# ML estimates (not simulated directly)

Ta9Ti2Mn2AlZn2 [P1]; ML-r2SCAN meta-GGA; characteristic Debye temperature Θ: 325 K
Rh₇Pt₃Zn₃Zr₁₂Ba [R3̄m]; ML-r2SCAN meta-GGA; characteristic Debye temperature Θ: 251 K
Zn₃Pt₂Mg₂ [C2/m]; ML-r2SCAN meta-GGA; characteristic Debye temperature Θ: 258 K
EuMn5Cu3Rh2S12O6 [Fm-3m]; ML-r²SCAN+U; characteristic Debye temperature Θ: 398 K
Hg₅Pd₄La₂ [Fmmm]; ML-r2SCAN meta-GGA; characteristic Debye temperature Θ: 174 K
Sn₂Co₄GaSc₂ [C222₁]; ML-r2SCAN meta-GGA; characteristic Debye temperature Θ: 376 K
Al₅CuRu₄ [P4/mmm]; ML-r2SCAN meta-GGA; characteristic Debye temperature Θ: 532 K
Zr₂N [P3̄m1]; ML-r²SCAN+rVV10; characteristic Debye temperature Θ: 435 K
Au₃Bi₃₀Cu₂S₄₅ [P4₁]; ML-r²SCAN+rVV10; characteristic Debye temperature Θ: 185 K
SnCo₃Hf₂ [P3̄m1]; ML-r2SCAN meta-GGA; characteristic Debye temperature Θ: 370 K
Y₄La₂Se₃S₆ [P1]; ML-r²SCAN+rVV10; characteristic Debye temperature Θ: 310 K
GaMo6S8 [R-3]; ML-r2SCAN meta-GGA; characteristic Debye temperature Θ: 260 K
ZrOS [P4/nmm]; ML-r2SCAN meta-GGA; characteristic Debye temperature Θ: 569 K
Pt₅In₃MgO₇ [P3̄m1]; ML-r2SCAN meta-GGA; characteristic Debye temperature Θ: 330 K
SrPdGe3 [I4mm]; ML-r2SCAN meta-GGA; characteristic Debye temperature Θ: 267 K
Ca7Pd2Ir2 [Imm2]; ML-r2SCAN meta-GGA; characteristic Debye temperature Θ: 223 K
YCaTe₂ [R3̄m]; ML-r2SCAN meta-GGA; characteristic Debye temperature Θ: 255 K
Y₂SiSe [Cmcm]; ML-r2SCAN meta-GGA; characteristic Debye temperature Θ: 375 K
Y₃C₄I₂ [C2/m]; ML-r2SCAN meta-GGA; characteristic Debye temperature Θ: 282 K
Ca2CrPt4Ge3 [P-4m2]; ML-r2SCAN meta-GGA; characteristic Debye temperature Θ: 197 K
La2MgTe [Cmcm]; ML-r²SCAN+rVV10; characteristic Debye temperature Θ: 211 K
AgPt₂Ba₆ [P3̄1m]; ML-r2SCAN meta-GGA; characteristic Debye temperature Θ: 110 K
Ta₃DyLi₆O₁₂ [P1̄]; ML-r2SCAN meta-GGA; characteristic Debye temperature Θ: 462 K
PdNiMg₂ [P6₃/mmc]; ML-r2SCAN meta-GGA; characteristic Debye temperature Θ: 339 K